compound & symmetry & theory & result \\
\hline
Nb$_{5}$Te$_{4}$ & No. 87 & ML-PBEsol + spin-orbit coupling & bulk resistivity at room temperature 75 μΩ-cm \\
RuTe$_{3}$ & No. 14 & ML-HSE06+D3 & heat of formation -0.25 eV per atom \\